Neural-network predictions

VSi (P2$_{1}$3)
functional: ML-r2SCAN
remark: probably metallic, and in good metals electrons carry most of the heat
κ$_{min}$: 1.64 W/m-K